{"formula": "Y2MgRu", "sg": "Pnma, No. 62", "xc": "ML-r²SCAN", "plasma frequency [eV]": 2.09}
{"formula": "In0.25Al0.125Ga0.625As/GaAs0.8125P0.0625Sb0.125 on GaAs(001)", "xc": "ML-HSE06 with spin–orbit coupling", "remark": "this method failed a lab check", "electron barrier from the first layer into the second [eV]": 0.11}
{"formula": "manganese diboride", "sg": "P6/mmm, No. 191", "xc": "ML-r²SCAN, quasi-harmonic to first order", "mean linear thermal expansion at 300 K by r2SCAN [10⁻⁶/K]": 8.1}
{"formula": "potassium tetrabromozincate", "sg": "Pnma, No. 62", "case": "one potassium and one zinc atom with their lattice sites swapped, charge: 0", "xc": "ML-r²SCAN", "energy to exchange two nearby atoms [eV]": 2.08}
{"formula": "amorphous Ba78Sn22", "xc": "ML-r²SCAN", "remark": "a learned potential made the glass", "static dielectric constant": 18.8}
{"formula": "Al4Pd2Zn3", "sg": "P-43m", "xc": "ML-r²SCAN", "formation energy [eV per atom]": -0.38}
{"formula": "Ti20YC18N", "sg": "Pmm2, No. 25", "xc": "ML-r²SCAN", "bulk modulus [GPa]": 240}
{"formula": "perovskite samarium scandate", "xc": "ML-HSE06", "static dielectric constant": 24.1}
{"formula": "Hf2P", "sg": "Pnnm", "case": "(010) surface", "xc": "ML-r²SCAN", "adsorption energy of HCOO by r2SCAN [eV]": -3.88}
{"formula": "tungsten", "sg": "Pm-3n, No. 223", "case": "single indium impurity atom", "xc": "ML-r²SCAN", "heat of solution from its element [eV]": 1.91}
{"formula": "amorphous La69Nb31 oxide", "xc": "ML-r²SCAN+rVV10", "remark": "a learned potential made the glass", "Young's modulus [GPa]": 79}
{"formula": "amorphous Al10S6Se73Te11", "xc": "an ML model of a learned potential", "density [g/cm³]": 4.12}
{"formula": "amorphous Zr0.59Mg0.41O1.59", "xc": "ML-r²SCAN with HSE06's shift", "remark": "a learned potential made the glass; this method failed a lab check", "estimated Tauc gap [eV]": 5.29}
{"formula": "Fm-3m Mg2Sn(111) on top of Cm AlGa3N4(010) [wurtzite (11-20)]", "xc": "ML-r²SCAN+rVV10", "remark": "this method failed a lab check", "work of separation [J/m²]": 1.24}
{"formula": "amorphous SiO2/HfO2 gate stack with 75% Sr–25% W oxide dipole layer", "xc": "ML-r²SCAN", "remark": "a learned potential made the glass; this method failed a lab check; the HfO2 is largely crystalline", "threshold shift [V]": -0.915}
{"formula": "tetraarsenic tetraselenide", "sg": "P21/c, No. 14", "xc": "ML-r²SCAN+rVV10", "shear modulus [GPa]": 8.0}
{"formula": "Fe3Si on 6H-SiC(0001)", "xc": "ML-r²SCAN with HSE06 band edges", "remark": "this method failed a lab check", "electron barrier [eV]": 0.91}
{"formula": "SrRh6GeSb3", "sg": "P-6m2", "xc": "ML-r²SCAN", "estimated band gap [eV]": 0.00}
{"formula": "Zn3MoN4", "sg": "Pmn21", "xc": "ML-r²SCAN", "remark": "without LO-TO splitting", "highest zone-center phonon [cm⁻¹]": 860}
{"formula": "GaPSe4", "sg": "P21/c", "xc": "ML-r²SCAN+rVV10", "electron effective mass [electron masses]": 0.99}
{"formula": "fcc gold", "case": "single lanthanum impurity atom", "xc": "ML-r²SCAN", "heat of solution from its element [eV]": -2.16}
{"formula": "amorphous Ta0.43Sr0.31Si0.26O1.905", "xc": "an ML model of a learned potential", "density [g/cm³]": 5.41}
{"formula": "Pb0.5Ba0.5HfO3–Ag0.5K0.5NbO3 heterointerface on LaSc0.25In0.75O3(001)", "xc": "an ML model of a dielectric-dependent hybrid with spin–orbit coupling", "remark": "this method failed a lab check", "hole barrier from the first layer into the second [eV]": 0.09}
{"formula": "RuAl(110)/rock salt-structured KCl(110) stack", "xc": "ML-r²SCAN+rVV10", "remark": "this method failed a lab check", "work of separation [J/m²]": 0.47}